{"compound": "PbClF(001) [P4/nmm] on top of PbSe(100) [Fm3̄m]", "method": "ML-r2SCAN+rVV10", "interface dipole potential [eV]": 0.23}
{"compound": "NdCd(100) [Pm3̄m] on top of AgAlTe₂(101) [I4̄2d]", "method": "ML-r2SCAN+rVV10", "interface dipole potential [eV]": -1.36}
{"compound": "Ni₃B(011) [Pnma] on top of In₂O₃(100) [Ia3̄]", "method": "ML-r2SCAN+rVV10", "interface dipole potential [eV]": -0.03}
{"compound": "Ti(0001) [P6₃/mmc] on top of Bi₂TeO₆(110) [Cmce]", "method": "ML-r2SCAN+rVV10", "interface dipole potential [eV]": -0.06}
{"compound": "ScAl₃(110) [Pm3̄m] on top of FeSi₂(201) [Cmce]", "method": "ML-r2SCAN+rVV10", "interface dipole potential [eV]": -0.94}
{"compound": "KSmS₂(101̄4) [R3̄m] on top of Ge(100) [Fd3̄m]", "method": "ML-r2SCAN+rVV10", "interface dipole potential [eV]": -1.55}
{"compound": "W(110) [Im3̄m] on top of BaSi₂O₅(100) [Pnma]", "method": "ML-r2SCAN+rVV10", "interface dipole potential [eV]": 3.16}
{"compound": "MoB(001) [I4₁/amd] on top of ZnO(112̄0) [P6₃mc]", "method": "ML-r2SCAN+rVV10", "interface dipole potential [eV]": -0.03}
{"compound": "MgO(100) [Fm3̄m] on top of RbSmS₂(0001) [R3̄m]", "method": "ML-r2SCAN+rVV10", "interface dipole potential [eV]": 0.17}
{"compound": "AlAs(110) [F4̄3m] on top of LaAlO₃(011̄2) [R3̄c]", "method": "ML-r2SCAN+rVV10", "interface dipole potential [eV]": 2.94}
{"compound": "ThOTe(001) [P4/nmm] on top of Ge(111) [Fd3̄m]", "method": "ML-r2SCAN+rVV10", "interface dipole potential [eV]": -0.02}
{"compound": "KF(100) [Fm3̄m] on top of BN(111)A [F4̄3m], lattice match 4", "method": "ML-r2SCAN+rVV10", "interface dipole potential [eV]": -3.40}